intermetallic Ta$_5$Nb$_2$Pt in C2/m, no. 12
functional: ML-r²SCAN
imaginary part of the relative permittivity at 633 nm: 25.3

tin vanadium oxide SnV$_3$O$_8$ in P1, no. 1, 300 K
functional: ML-r²SCAN+U
median mean free path of heat-carrying phonons: 55 nm